Machine-learning estimates for real and hypothetical materials (not calculations):

When PdNi2Zr2 in P4/mbm, no. 127 is calculated with ML-r2SCAN meta-GGA, the estimated band gap with spin-orbit coupling is 0.0 eV.

When AgTl4Sb2Cl12 in R-3m, no. 166 is calculated with ML-r2SCAN+rVV10, the estimated band gap with spin-orbit coupling is 0.3 eV.